Machine-learning estimates for real and hypothetical materials (not first-principles results):

barium gallium fluoride BaGaF<sub>5</sub> [P2<sub>1</sub>, no. 4], (101) face, from the bulk band edges / ML-DFT (r2SCAN) / ionization energy: 9.09 eV
lead titanium oxide PbTi<sub>3</sub>O<sub>7</sub> [C2/c, no. 15], (100) face, from the bulk band edges / ML-hybrid DFT (HSE06) / ionization energy: 5.98 eV
BiAlO3 [Pcca], (001) surface, from the bulk band edges / ML-hybrid DFT (HSE06) / ionization energy: 7.12 eV
lutetium mercury sulfide Lu<sub>2</sub>HgS<sub>4</sub> [Fd-3m, no. 227], (111) face, from the bulk band edges / ML-r2SCAN+rVV10 / ionization energy: 4.88 eV